- PrGa2CuTe2Au2Se4 (space group C2/m, no. 12): ML-r²SCAN and r²SCAN+rVV10 reflectance below the gap 0.258